1. trigonal S3Rh8Sn (P3m1): ML-r2SCAN figure of merit ρ0λ 17.7 ×10⁻¹⁶ Ω m²
2. Ca5SeS4 (Immm): ML-r2SCAN+rVV10 shifted to the HSE06 gap Abbe number Vd 18.9
3. rhombohedral SH4YbCl3 (R3): ML-r2SCAN estimated smallest direct gap including spin–orbit coupling (SOC) 0.48 eV
4. AgLa2HO3 (Immm), (101) surface, from the bulk band edges: ML-r2SCAN electron affinity 2.52 eV